{"compound": "Rb3LaIn2O6", "space_group": "Pm, No. 6", "method": "ML-r2SCAN+rVV10", "rigidity modulus [GPa]": 34.1}
{"compound": "VSr3Ba12Sb12", "space_group": "Amm2, No. 38", "method": "ML-r2SCAN+rVV10", "rigidity modulus [GPa]": 17.7}
{"compound": "RhRuHfSc", "space_group": "F-43m, No. 216", "method": "ML-r²SCAN", "rigidity modulus [GPa]": 84}
{"compound": "Mg6LiPt2", "space_group": "Amm2", "method": "ML-r²SCAN", "rigidity modulus [GPa]": 28.2}
{"compound": "Ag2Ru", "space_group": "P4/mmm, No. 123", "method": "ML-GGA-PBEsol", "rigidity modulus [GPa]": 57}
{"compound": "FeNi4Si7", "space_group": "P-43m, No. 215", "method": "ML-r²SCAN", "rigidity modulus [GPa]": 77}
{"compound": "Al5RuNiSr", "space_group": "Imm2, No. 44", "method": "ML-r²SCAN", "rigidity modulus [GPa]": 48.5}
{"compound": "Y3IrTe2", "space_group": "I4/mmm", "method": "ML-r²SCAN", "rigidity modulus [GPa]": 31.0}
{"compound": "Sc7Li3Ge2S8", "space_group": "P-1, No. 2", "method": "ML-r²SCAN", "rigidity modulus [GPa]": 47.1}
{"compound": "AlZn3Sr3", "space_group": "Cmcm, No. 63", "method": "ML-r²SCAN", "rigidity modulus [GPa]": 18.4}
{"compound": "Sc3AsO6", "space_group": "P3, No. 143", "method": "ML-r2SCAN+rVV10", "rigidity modulus [GPa]": 51}
{"compound": "FeV2SiC", "space_group": "P4/mmm, No. 123", "method": "ML-r²SCAN", "rigidity modulus [GPa]": 124}
{"compound": "SnSb2O10P2", "space_group": "P1, No. 1", "method": "ML-r²SCAN", "rigidity modulus [GPa]": 25.9}
{"compound": "C5H12ClGaO", "space_group": "P21/c", "method": "ML-r2SCAN+rVV10", "rigidity modulus [GPa]": 5.1}
{"compound": "ordered Hf0.25Ti0.75Pd", "space_group": "Cmmm, No. 65", "method": "ML-r²SCAN", "rigidity modulus [GPa]": 43.0}
{"compound": "Ge10S17F6", "space_group": "C2, No. 5", "method": "ML-r2SCAN+rVV10", "rigidity modulus [GPa]": 10.3}
{"compound": "Pa2YS6", "space_group": "C2/m, No. 12", "method": "ML-r²SCAN", "rigidity modulus [GPa]": 22.2}
{"compound": "UTi3Mn2AuN5", "space_group": "P21", "method": "ML-r²SCAN", "rigidity modulus [GPa]": 90}
{"compound": "BiLa4Se2S", "space_group": "Imma, No. 74", "method": "ML-r2SCAN+rVV10", "rigidity modulus [GPa]": 36.3}
{"compound": "Sn2Sc2Po5", "space_group": "P1, No. 1", "method": "ML-r2SCAN+rVV10", "rigidity modulus [GPa]": 16.8}
{"compound": "ordered Zr0.5Ti0.5MnNi", "space_group": "R3m, No. 160", "method": "ML-r²SCAN", "rigidity modulus [GPa]": 68}
{"compound": "Ca2CuZnSn2", "space_group": "P3m1", "method": "ML-r²SCAN", "rigidity modulus [GPa]": 33.1}
{"compound": "MnSrB", "space_group": "P4/nmm, No. 129", "method": "ML-r2SCAN+rVV10", "rigidity modulus [GPa]": 26.8}
{"compound": "CrLi2Cl6", "space_group": "P21/c, No. 14", "method": "ML-r2SCAN+U", "rigidity modulus [GPa]": 10.5}